Estimates, from a fitted model

# ML-estimated band gap [eV]; ML-estimated Young modulus [GPa]; ML-estimated heat conductivity [W/(cm K)]; ML-estimated Debye temperature θ_D [K]
La0.95Y0.05I3 | 3.23 31 0.0063 143
Al3Bi4DyO12 | 3.54 140 0.0152 360
Na2CdBi2S5 | 1.36 51 0.0072 218
SrMgSnS4 | 2.64 52 0.0119 269
CdS0.7Te0.3 | 1.82 46 0.0318 191
Mg2AlAg3Te4S | 2.06 40 0.00439 178
Zn2InBiS5 (Cmc21) | 2.03 60 0.0099 249
K1.8Cs0.2LiInCl6 | 4.82 26 0.0081 212
RbAl2Ag0.15Cu0.85S4 | 3.14 47 0.0102 282
Rb3SO4F | 6.79 30 0.0073 231
Sr2CaMo0.92W0.08O6 | 2.74 150 0.0239 441
TaO9Cl2 | 5.28 38 0.0240 261
Cu2GeSe2.43S0.57 | 1.09 69 0.0123 257
Mg2Ga2Se5 | 2.36 52 0.0300 235
Lu0.6Er0.4VO4 | 3.64 140 0.064 409
Gd1.25Pr0.75SeO2 | 3.38 130 0.0431 327
Mn1.8GeNi0.2O4 | 3.70 130 0.0358 474
SrNb2CuO7 | 2.32 140 0.0183 424
Eu3CuRuO3F9 | 2.60 90 0.0180 318
Na0.54K0.46Ag2PS4 | 2.87 39 0.00413 228
K3InAs2 | 0.95 27 0.0127 193
Nb3SeI7 | 0.55 39 0.0108 153
Pb0.8Sm0.2F2 | 5.42 64 0.0079 233
Na3TiO4F3 | 3.67 67 0.0181 419
Cs8SnO6 | 2.58 26 0.0058 144
YAlTe3 | 1.41 37 0.0114 178
Pd0.95Rh0.05Se | 0.46 71 0.0224 223
La5W4O16 | 0.89 170 0.0319 381
Y2CrI2O11 | 2.74 80 0.0143 322
Cd0.99Ba0.01S (F-43m) | 2.46 47 0.105 210
NaYbTe2 | 1.47 43 0.0126 167
Cs1.2Rb0.8VAgS4 | 1.77 21 0.0065 164